formula & space group & system & theory & remark & result \\
\hline
monoclinic PbTeSe$_{4}$ & C2/m, no. 12 & vacancy on the Te sublattice (VTe), optimal growth conditions for forming the defect & ML-r2SCAN+rVV10 with HSE06 band edges & further charges may be stable & defect formation energy E^f for a mid-gap Fermi level 0.91 eV \\
crystalline Hf$_{3}$TaN$_{4}$/a-HfO$_{2}$ & - & - & ML-r2SCAN & a learned potential made the glass; this method failed a lab check & effective work function of the metal on the dielectric 4.36 eV \\
cubic strontium lutetium osmium oxide Sr$_{2}$LuOsO$_{6}$ & Fm$\bar{3}$m, no. 225 & (210) slab & ML-r2SCAN & - & E$_{vac}$ − E$_{VBM}$ 3.48 eV \\
Ti$_{2}$AlC(0001)/La$_{2}$Si$_{2}$O$_{7}$(001) interface & - & - & ML-r2SCAN+rVV10 with HSE06 band edges & this method failed a lab check & n-type Schottky barrier height 2.18 eV \\
hexagonal aluminum (Al) & P6$_{3}$/mmc, no. 194 & dilute Au impurity & ML-r2SCAN & - & heat of solution ΔH$_{sol}$ from the pure element -0.35 eV \\
orthorhombic Rh$_{2}$GaMg intermetallic & Pmn2$_{1}$, no. 31 & - & ML-r2SCAN & - & electrical resistivity at 300 K 6.8 μΩ-cm \\
Zr$_{2}$Si/ZnO(000$\bar{1}$) & - & - & ML-r2SCAN & - & energy per unit interface area -4.21 J m-2 \\
Sr2NiPdRh4 & Amm2 & - & ML-r2SCAN & - & plasma frequency ω$_{p}$ 3.16 eV \\
Y6Zr7N5 & Fm-3m & (110) surface & ML-r2SCAN & - & surface energy 1.53 J m-2 \\
triclinic Ir$_{27}$Ag$_{13}$ intermetallic & P1, no. 1 & (01$\bar{2}$) slab & ML-r2SCAN & - & surface energy 1.65 J m-2 \\
amorphous SrTeO$_{x}$N$_{y}$ (Sr:Te = 53:47, O:N = 64:36) & - & - & an ML model of a learned potential & - & mass density 4.47 g/cm³ \\
LaOBr(001) on a Sb$_{2}$Se$_{3}$(100) substrate, coincidence cell 2 & - & - & ML-r2SCAN+rVV10 with HSE06 band edges & - & hole barrier from the film into the substrate -2.21 eV \\